According to ML-r2SCAN+U, tetragonal Mn3Si2O8 (I4/m) has a longitudinal sound speed of 7.26 km/s.
According to ML-r2SCAN meta-GGA, Fe46P44Ge10 glass (remark: a learned potential made the glass) has a mean bond length of 2.437 Å.
At the ML-r2SCAN meta-GGA level, monoclinic Sc6Te2S (C2/m) shows a transverse sound speed of 3.12 km/s.
According to ML-r2SCAN meta-GGA, PtNiGe3 (I4mm) has a permittivity at 633 nm (ε2) of 24.9.
At the ML-r2SCAN meta-GGA level, tetragonal Ir2VP (P4/mmm) shows a states at the Fermi level of 0.336 per eV per atom.
According to ML-r2SCAN+SOC, orthorhombic LuAl3O6 (Fddd) has a r2SCAN gap with the coupling of 4.95 eV.
At the ML-r2SCAN meta-GGA level, orthorhombic BiCO3 (Pna21) shows a vibrational free energy (50 K) of 92.1 meV/atom.
At the ML-r2SCAN meta-GGA level, monoclinic Eu16Mn3ZnO20 (C2/m) shows a magnetisation of 1.553 T.
At the ML-r2SCAN+rVV10 and r2SCAN level, tetragonal InSbS4 (P-42c) shows a strongest infrared line's intensity of 752 km/mol.
At the ML-r2SCAN meta-GGA level, tetragonal Ca2Cu2Sn (P-4m2) shows a lowest plasmon of 12.0 eV.
According to ML-r2SCAN+rVV10, orthorhombic BaCdS2 (Pnma) (at T = 300 K) has a frequency below which heat is carried (90%) of 138 cm-1.
At the ML-r2SCAN meta-GGA level, tetragonal Ga4Pt5In (P4/mmm) shows a colour CIELAB (L*) of 77.8.
At the ML-r2SCAN+rVV10 level, Al3Sc (111) deposited on rutile-structured SiO2 (100) (remark: this method failed a lab check) shows a work of adhesion (at most twice the metal's surface energy) of 0.342 J/m².
According to ML-r2SCAN meta-GGA, AlTi2TaN4 (P63/mmc) has a sunlight absorbed by an opaque piece of 42.7 %.
At the ML-r2SCAN meta-GGA level, monoclinic Sb3O4F (P21/c) shows a vibrational free energy (100 K) of 50.8 meV/atom.
At the ML-r2SCAN and HSE06 level, monoclinic Ag2GeF6 (silver hexafluorogermanate) (C2/m) shows a highest polar longitudinal frequency of 654 cm-1.